Machine-learning estimates, not calculations

- Pd4S(100) (P-421c)/YSi(001) (Cmcm) junction: ML-estimated r²SCAN+rVV10 work of interfacial separation 3.83 J m-2